Estimates, from a fitted model

For each compound: ML-estimated energy gap [electron volts]; ML-estimated heat conductivity [W/m·K]; ML-estimated hardness [GPa]; ML-estimated atomic volume Ω [Å³ per atom]
CsSe2Ti, 1.1, 0.90, 2.01, 30
HAl0.09Ga0.91O2, 5.2, 4.28, 7.5, 8.5
Ba0.36Ta0.64S2, 1.5, 1.38, 2.25, 24
As2BK3, 2.0, 1.60, 1.32, 31
Bi2MnO8Sm, 1.7, 1.86, 7.2, 12.9
InSb0.98As0.02, 0.17, 9.1, 2.62, 34
SbSe2NF6, 2.8, 0.93, 1.46, 18.0
Ag2GeS4Zn, 2.5, 0.74, 2.49, 21
Sr0.26Pb0.74Se, 0.9, 0.94, 0.92, 29
BiLuO3, 2.9, 1.67, 5.8, 14.7
V0.05Ti0.95S2, 0.68, 4.75, 1.68, 19.1
Cs2PtI0.6Br5.4, 1.5, 0.420, 0.83, 35
La2Na3RbS5, 3.2, 1.15, 1.64, 27
Sn2SbTe1.49Se0.51I3, 1.2, 0.395, 0.70, 36
AgSe2Sm, 1.6, 0.85, 1.35, 25
monoclinic AgAsBaS3 (Cc, No. 9), 2.2, 0.54, 1.41, 25
In0.15Al0.85N, 4.6, 15.2, 14.8, 11.1
CeLuSe8V2, 0.66, 1.07, 2.50, 24
TbSc0.8Ti0.2O3, 4.1, 2.32, 10.4, 12.3
TlCu0.2Mo0.8Se2, 0.69, 0.76, 1.58, 24
Cs2CuNbS4, 2.7, 0.98, 1.45, 31
germanium diphosphide, 1.5, 13.1, 4.49, 18.5
Na2CdGeS4, 2.9, 1.52, 1.63, 24
INS, 2.5, 2.42, 0.83, 27
LiPS2, 2.2, 2.86, 1.59, 18.9
GaP0.61Sb0.39, 1.5, 13.0, 6.9, 23
Nd1.8Sm1.2Ba0.5SiS7, 2.6, 0.77, 3.75, 23
orthorhombic N8Si5Sr2 (Pmn2_1, No. 31), 4.3, 8.9, 17.6, 12.1
Na1.9Au0.1S, 2.5, 2.32, 0.98, 23
Pb0.06Sn0.94Cl2, 3.7, 0.70, 0.480, 27
CsPbBr2.3Cl0.7, 2.5, 0.295, 0.400, 38
Ag2HgSiTe4, 0.9, 0.498, 1.37, 30